Compound, Symmetry, System, Theory, Remark, Result
zirconium tantalum carbide (Zr2TaC2), No. 15, (10-1) slab, ML-RPBE, -, adsorption energy of CO by RPBE -3.37 eV
amorphous cobalt-boron (63 at.% Co and 37 at.% B), -, -, ML-r2SCAN, a learned potential made the glass, density 7.85 g/cm³
amorphous Si19.1Sc16.5Ca7.8O28.3N28.3, -, -, ML-r2SCAN, a learned potential made the glass, static dielectric constant 14.1
thallium mercury chloride (TlHgCl3), No. 62, -, ML-r2SCAN+rVV10, -, shear modulus 9.2 GPa